## SrGaAlS4 (P4/nbm)
ML-GW (G₀W₀@HSE06) results
predicted energy band gap: 4.81 eV